Machine-learning estimates, not calculations

| Crystal | Theory | Remark | W_sep [J/m²] |
|---|---|---|---|
| hexagonal NdGa2(10-12) on a tetragonal Cu2HgSiTe4(110) substrate | surrogate r2SCAN+rVV10 | this method failed a lab check: work of separation | 1.8 |